Estimates for ideal, clean interfaces

[ML-estimated r²SCAN+rVV10] monoclinic Ti8Se3(001)/hexagonal Ru(10-10) junction: work of separation = 4.42 J/m²
[ML-estimated r²SCAN+rVV10] trigonal Ti2O(10-10)/cubic VN(100) junction: work of separation = 4.71 J/m²
[ML-estimated r²SCAN+rVV10] K(110)–TiB(101) interface (remark: this method has passed no lab check, and failed one on pairs that react): work of separation = 1.15 J/m²
[ML-estimated r²SCAN+rVV10] orthorhombic RbO(001)/orthorhombic OsAs2(101) junction: work of separation = 0.46 J/m²
[ML-estimated r²SCAN+rVV10] cubic MgSe2(100)/tetragonal InGaSb2(100) [zincblende (110)] junction: work of separation = 0.43 J/m²
[ML-estimated r²SCAN+rVV10] tetragonal SnO2(100)/cubic Na2S(110) junction: work of separation = 1.09 J/m²
[ML-estimated r²SCAN+rVV10] tetragonal VNi3(112)/tetragonal Ni3P(110) junction: work of separation = 3.96 J/m²
[ML-estimated r²SCAN+rVV10] tetragonal WSi2(001)/tetragonal KAlF4(001) junction (remark: this method failed a lab check: work of separation): work of separation = 0.17 J/m²
[ML-estimated r²SCAN+rVV10] TaN(10-10) (P-62m)/tetragonal Ta2Si(112) junction: work of separation = 5.47 J/m²
[ML-estimated r²SCAN+rVV10] face-centered cubic Ni(100)/hexagonal Ru(10-10) junction: work of separation = 4.62 J/m²
[ML-estimated r²SCAN+rVV10] rhombohedral Bi(01-12)/orthorhombic Ag2BaSnSe4(001) junction (remark: this method failed a lab check: work of separation): work of separation = 0.34 J/m²
[ML-estimated r²SCAN+rVV10] ZrSi2-type HfGe2(021)/hexagonal Zr5Si3(10-10) junction: work of separation = 3.08 J/m²
[ML-estimated r²SCAN+rVV10] hexagonal Ti2GaC(0001)/cubic Nb3Sn(110) junction: work of separation = 3.94 J/m²
[ML-estimated r²SCAN+rVV10] F-43m NiMnSb(100) on Pn-3m SiC2N4(100) (remark: this method failed a lab check: work of separation): work of separation = 1.21 J/m²
[ML-estimated r²SCAN+rVV10] tetragonal MoO2(100)/tetragonal Ta2Se(001) junction: work of separation = 0.45 J/m²
[ML-estimated r²SCAN+rVV10] hexagonal Sc5Si3(0001)/cubic Mg2Sn(111) junction (remark: this method failed a lab check: work of separation): work of separation = 2.17 J/m²
[ML-estimated r²SCAN+rVV10] body-centered tetragonal In(110)/rhombohedral Y6WO12(11-20) junction (remark: this method failed a lab check: work of separation): work of separation = 0.8 J/m²
[ML-estimated r²SCAN+rVV10] Pm-3m VTc(111) on P63/mmc PdTe(10-10): work of separation = 3.05 J/m²
[ML-estimated r²SCAN+rVV10] D03 LaMg3(111)/zircon-type NbBO4(110) junction (remark: this method failed a lab check: work of separation): work of separation = 2.34 J/m²
[ML-estimated r²SCAN+rVV10] orthorhombic PtSi(011)/MAX-phase Ti2AlN(0001) junction: work of separation = 4.11 J/m²
[ML-estimated r²SCAN+rVV10] orthorhombic W2C(010)/CsCl-type PrCd(110) junction: work of separation = 3.43 J/m²
[ML-estimated r²SCAN+rVV10] Pm-3m VIr3(111) on Fm-3m Na2Te(111) (remark: this method failed a lab check: work of separation): work of separation = 0.94 J/m²
[ML-estimated r²SCAN+rVV10] F-43m ZrCoBi(110) on Pnma YF3(010): work of separation = 0.76 J/m²
[ML-estimated r²SCAN+rVV10] R-3c Al2O3(01-12) on Fm-3m RbCl(110): work of separation = 0.54 J/m²
[ML-estimated r²SCAN+rVV10] TiSi2-type RuAl2(101)/rhombohedral CaCO3(10-14) junction: work of separation = 0.85 J/m²
[ML-estimated r²SCAN+rVV10] tetragonal Hf5Te4(110)/cubic RuAl(111) junction: work of separation = 2.87 J/m²
[ML-estimated r²SCAN+rVV10] cubic YMg(110)/tetragonal Nb5Se4(110) junction: work of separation = 1.81 J/m²
[ML-estimated r²SCAN+rVV10] tetragonal CrO2(101)/monazite-type LaVO4(011) junction (remark: this method failed a lab check: work of separation): work of separation = 1.03 J/m²
[ML-estimated r²SCAN+rVV10] hexagonal WC(10-10)/L21 Co2FeAl(111) junction: work of separation = 4.62 J/m²
[ML-estimated r²SCAN+rVV10] tetragonal Ti5Si4(101)/cubic RbBr(100) junction (remark: this method failed a lab check: work of separation): work of separation = 0.56 J/m²
[ML-estimated r²SCAN+rVV10] trigonal SiTe2(0001)/hexagonal Li3P(10-10) junction (remark: this method failed a lab check: work of separation): work of separation = 0.4 J/m²
[ML-estimated r²SCAN+rVV10] NiAs-type RhTe(10-10)/α-Pt2Si(100) junction: work of separation = 1.8 J/m²